- monolayer antimonene in contact with PtTe: ML-r2SCAN+rVV10 with HSE06 band edges (remark: this method failed a lab check) electron barrier 1.11 eV
- monolayer MoS2 in contact with Sb (01-12): ML-r2SCAN+rVV10 with HSE06 band edges (remark: this method failed a lab check) electron barrier 0.33 eV
- monolayer Bi2Te3 on In(001): ML-r2SCAN+rVV10 with HSE06 band edges (remark: this method failed a lab check) electron barrier -0.75 eV
- monolayer PtTe2 in contact with PdBi2: ML-r2SCAN+rVV10 with HSE06 band edges (remark: this method failed a lab check) electron barrier 0.54 eV
- monolayer PbI2 in contact with TiC (100): ML-r2SCAN+rVV10 with HSE06 band edges (remark: this method failed a lab check) electron barrier 0.29 eV
- monolayer ZrSe3 in contact with Ir (111): ML-r2SCAN+rVV10 with HSE06 band edges (remark: this method failed a lab check) electron barrier 0.27 eV
- monolayer SnSe in contact with Zn (0001): ML-r2SCAN+rVV10 with HSE06 band edges (remark: this method failed a lab check) electron barrier 0.70 eV
- monolayer MoSSe (S side down) in contact with Zr (10-10): ML-r2SCAN+rVV10 with HSE06 band edges (remark: this method failed a lab check) electron barrier 0.90 eV
- monolayer TiS3 in contact with Pt (100): ML-r2SCAN+rVV10 with HSE06 band edges (remark: this method failed a lab check) electron barrier 0.18 eV
- monolayer arsenene on Pb(111): ML-r2SCAN+rVV10 with HSE06 band edges (remark: this method failed a lab check) electron barrier 0.59 eV
- monolayer ZrNCl in contact with IrTe2: ML-r2SCAN+rVV10 with HSE06 band edges (remark: this method failed a lab check) electron barrier 0.45 eV
- monolayer MoSe2 in contact with CoSi2 (110): ML-r2SCAN+rVV10 with HSE06 band edges (remark: this method failed a lab check) electron barrier 0.68 eV
- monolayer ZrSe2 on Tl(0001): ML-r2SCAN+rVV10 with HSE06 band edges (remark: this method failed a lab check) electron barrier 0.21 eV
- monolayer MoSi2N4 on As(01-12): ML-r2SCAN+rVV10 with HSE06 band edges (remark: this method failed a lab check) electron barrier 0.78 eV
- monolayer arsenene in contact with Mo (111): ML-r2SCAN+rVV10 with HSE06 band edges (remark: this method failed a lab check) electron barrier 1.10 eV
- monolayer PtSe2 in contact with Al (110): ML-r2SCAN+rVV10 with HSE06 band edges (remark: this method failed a lab check) electron barrier 0.86 eV
- monolayer PdSe2 in contact with Ni (100): ML-r2SCAN+rVV10 with HSE06 band edges (remark: this method failed a lab check) electron barrier 1.03 eV
- monolayer HfS2 in contact with Rh (110): ML-r2SCAN+rVV10 with HSE06 band edges (remark: this method failed a lab check) electron barrier 0.57 eV
- monolayer SnSe on ZrSiSe: ML-r2SCAN+rVV10 with HSE06 band edges (remark: this method failed a lab check) electron barrier 1.40 eV
- monolayer SnS2 on Ti(11-20): ML-r2SCAN+rVV10 with HSE06 band edges (remark: this method failed a lab check) electron barrier 0.58 eV
- monolayer PtS2 in contact with Mg (10-10): ML-r2SCAN+rVV10 with HSE06 band edges (remark: this method failed a lab check) electron barrier 1.13 eV
- monolayer MoSe2 in contact with Ir (100): ML-r2SCAN+rVV10 with HSE06 band edges (remark: this method failed a lab check) electron barrier 0.93 eV
- monolayer α-In2Se3 (tetrahedral In down) in contact with TiC (100): ML-r2SCAN+rVV10 with HSE06 band edges (remark: this method failed a lab check) electron barrier 0.55 eV
- monolayer GeSe in contact with Ta (110): ML-r2SCAN+rVV10 with HSE06 band edges (remark: this method failed a lab check) electron barrier 1.06 eV
- monolayer MoTe2 in contact with Sc (0001): ML-r2SCAN+rVV10 with HSE06 band edges (remark: this method failed a lab check) electron barrier 0.60 eV
- monolayer phosphorene on Cu(100): ML-r2SCAN+rVV10 with HSE06 band edges (remark: this method failed a lab check) electron barrier 0.42 eV
- monolayer WSSe (S side down) in contact with Mo (110): ML-r2SCAN+rVV10 with HSE06 band edges (remark: this method failed a lab check) electron barrier 0.62 eV
- monolayer SnS2 on TiS2: ML-r2SCAN+rVV10 with HSE06 band edges (remark: this method failed a lab check) electron barrier 0.89 eV
- monolayer SnO on ZrC(100): ML-r2SCAN+rVV10 with HSE06 band edges (remark: this method failed a lab check) electron barrier 1.81 eV
- monolayer ZrNCl in contact with graphite: ML-r2SCAN+rVV10 with HSE06 band edges (remark: this method failed a lab check) electron barrier 0.24 eV
- monolayer GeS on Mo(110): ML-r2SCAN+rVV10 with HSE06 band edges (remark: this method failed a lab check) electron barrier 1.04 eV
- monolayer GaTe in contact with NiAl (110): ML-r2SCAN+rVV10 with HSE06 band edges (remark: this method failed a lab check) electron barrier 0.57 eV